Approximate values from a learned model for materials that may not exist (not calculations):

When a carbon-for-nitrogen substitution in orthorhombic CaSiN2 [Pbca, #61] is calculated with ML-hybrid DFT (HSE06) (remark: further charges may be stable), the transition level ε(+/0) measured from the VBM is 0.92 eV.
We ran ML-r²SCAN with HSE06 band edges on an oxygen interstitial in monoclinic InGaAl2O6 [C2/m, #12] (remark: further charges may be stable) and found that its transition level ε(+/0) measured from the VBM is 1.24 eV.
We ran ML-r²SCAN with HSE06 band edges on a selenium-for-arsenic substitution in rhombohedral CaGa2As2 [R-3m, #166] (remark: further charges may be stable) and found that its transition level ε(+/0) measured from the VBM is 0.38 eV.
We ran ML-hybrid DFT (HSE06) on an oxygen-for-fluorine substitution in monoclinic Ge2S4F [C2/c, #15] (remark: further charges may be stable) and found that its transition level ε(+/0) measured from the VBM is 0.54 eV.
We ran ML-r²SCAN+rVV10 with HSE06 band edges on lithium on the tantalum site in cubic Li3TaS4 [P-43m, #215] (remark: further charges may be stable) and found that its transition level ε(+/0) measured from the VBM is 1.18 eV.
We ran ML-hybrid DFT (HSE06) on a hydrogen-for-oxygen substitution in rhombohedral Sr3MgPtO6 [R-3c, #167] (remark: further charges may be stable) and found that its transition level ε(+/0) measured from the VBM is 2.05 eV.
When interstitial O in K2Ra2BaO4 [C2/m] is calculated with ML-r²SCAN with HSE06 band edges (remark: further charges may be stable), the transition level ε(+/0) measured from the VBM is 0.29 eV.
When Zn on Li's site in Li4UO5 [I4/m] is calculated with ML-r²SCAN with HSE06 band edges (remark: further charges may be stable), the transition level ε(+/0) measured from the VBM is 2.87 eV.
When Cd on Te's site in MgCdTe2 [I-42d] is calculated with ML-r²SCAN+rVV10 with HSE06 band edges (remark: further charges may be stable), the transition level ε(+/0) measured from the VBM is 1.31 eV.
We ran ML-DD-RSH-CAM on a carbon-site vacancy in tetragonal BeAlBC2 [I-42d, #122] (remark: further charges may be stable) and found that its transition level ε(+/0) measured from the VBM is 1.53 eV.
We ran ML-hybrid DFT (HSE06) on an yttrium interstitial in rhombohedral CsYS2 [R-3m, #166] (remark: further charges may be stable) and found that its transition level ε(+/0) measured from the VBM is 2.97 eV.
When a strontium-site vacancy in orthorhombic SrBiGaO4 [Cmcm, #63] is calculated with ML-hybrid DFT (HSE06) (remark: further charges may be stable), the transition level ε(+/0) measured from the VBM is 0.34 eV.
When Se vacancy in Rb8Ag3Po2SbSe5 [P4bm] is calculated with ML-hybrid DFT (HSE06) (remark: further charges may be stable), the transition level ε(+/0) measured from the VBM is 0.61 eV.
When Br on Te's site in MoTe2 [P63/mmc] is calculated with ML-hybrid DFT (HSE06) (remark: further charges may be stable), the transition level ε(+/0) measured from the VBM is 0.91 eV.
We ran ML-hybrid DFT (HSE06) on a calcium-for-mercury substitution in rhombohedral HgIn4As4Se [R3m, #160] (remark: further charges may be stable) and found that its transition level ε(+/0) measured from the VBM is 0.01 eV.
When a bromine-for-selenium substitution in monoclinic SrTeSe2 [Pm, #6] is calculated with ML-hybrid DFT (HSE06) (remark: further charges may be stable), the transition level ε(+/0) measured from the VBM is 0.95 eV.
When scandium on the radium site in monoclinic RaAgScSe3 [P21/m, #11] is calculated with ML-hybrid DFT (HSE06) (remark: further charges may be stable), the transition level ε(+/0) measured from the VBM is 1.38 eV.
When a selenium-site vacancy in orthorhombic BaYCuSe3 [Cmcm, #63] is calculated with ML-hybrid DFT (HSE06) (remark: further charges may be stable), the transition level ε(+/0) measured from the VBM is 1.28 eV.
We ran ML-r²SCAN with HSE06 band edges on a nitrogen-for-germanium substitution in orthorhombic Ca2Ge [Pnma, #62] (remark: further charges may be stable) and found that its transition level ε(+/0) measured from the VBM is 0.43 eV.
When a nitrogen-for-oxygen substitution in orthorhombic MgMoTeO6 [P21212, #18] is calculated with ML-hybrid DFT (HSE06) (remark: further charges may be stable), the transition level ε(+/0) measured from the VBM is 1.25 eV.
When a lithium-for-magnesium substitution in trigonal BaMg2Bi2 [P-3m1, #164] is calculated with ML-r²SCAN+rVV10 with HSE06 band edges (remark: further charges may be stable), the transition level ε(+/0) measured from the VBM is 0.01 eV.
We ran ML-hybrid DFT (HSE06) on an oxygen-for-chlorine substitution in monoclinic Li2Cd3Cl8 [C2/m, #12] (remark: further charges may be stable) and found that its transition level ε(+/0) measured from the VBM is 1.38 eV.
We ran ML-r²SCAN+rVV10 with HSE06 band edges on an arsenic-site vacancy in tetragonal Cd2SnSiAs4 [I-4, #82] (remark: further charges may be stable) and found that its transition level ε(+/0) measured from the VBM is 0.56 eV.